Estimates for ideal, clean interfaces

formula & theory & remark & work per unit area to separate the interface into two free surfaces [J/m²] \\
\hline
FeB-type ZrGe (010) on cubic Ge (100) & estimated r²SCAN+rVV10 & this method failed a lab check: work of separation & 2 \\
Pm-3m VIr3(111) on P-421m BaTe3(100) & estimated r²SCAN+rVV10 & this method failed a lab check: work of separation & 2 \\